Crystal  Space group  Case  Theory  Remark  Result
Au2 Ba1 C1 S4  I222  -  ML-r²SCAN and r²SCAN+rVV10  -  static dielectric constant ε_0 10.9
orthorhombic cadmium diphosphide  -  point defect S(P)  ML-hybrid DFT (HSE06)  further charges may be stable  ε(-/0) − E_v 1.55 eV
B4Ge4O11  P1  -  ML-DFT (r2SCAN)  -  static dielectric constant ε_0 6.47
Ge1 S6 Sr2 Ti1  Cm  -  ML-DFT (r2SCAN)  -  static dielectric constant ε_0 23.8
Tl (thallium metal)  Fm-3m  dilute limit of Sb doping  ML-DFT (r2SCAN)  -  solution energy relative to the elemental solute 0.25 eV
Ga11 Lu6 O28 Ta1  C2  -  ML-DFT (r2SCAN)  -  formation energy -2.77 eV/atom
a-Ta2O5-SiO2-TiO2-Y2O3 (24.3 mol% Ta2O5, 24.3 mol% TiO2 and 10.8 mol% Y2O3, balance SiO2)  -  -  ML-DFT (r2SCAN)  a learned potential made the glass  energy of formation (E_form) -3.07 eV/atom
Al1 Rh5 Sc4  Fdd2  Sc_Rh–Rh_Sc double antisite, charge: 0  ML-DFT (r2SCAN)  -  energy required to interchange two atoms on nearby lattice sites 2.41 eV
Pt3Re on amorphous ZrO2  -  -  ML-DFT (r2SCAN)  a learned potential made the glass  work of adhesion W_ad for rigid separation 1.72 J m⁻²
Gd4 Ir3 Mg2 Ni1  R-3m  -  ML-DFT (r2SCAN)  -  bulk elastic modulus 98 GPa
a-Hf0.82Te0.18O2  -  -  ML-r²SCAN with HSE06's shift  a learned potential made the glass; this method failed a lab check  predicted Tauc-plot optical bandgap 4.31 eV
a-P2O5-TeO2-TiO2 (31.6 mol% P2O5 and 9.2 mol% TiO2, balance TeO2)  -  -  ML-r²SCAN with HSE06's shift  a learned potential made the glass; this method failed a lab check  predicted Tauc-plot optical bandgap 3.73 eV